(SiO2)0.718(In2O3)0.176(ZnO)0.106 glass
functional: ML-r2SCAN
remark: a learned potential made the glass
total dielectric constant (electronic + ionic): 7.4

(Al2O3)0.33(Ta2O5)0.304(La2O3)0.152(HfO2)0.214 glass
functional: ML-r2SCAN
remark: a learned potential made the glass
total dielectric constant (electronic + ionic): 16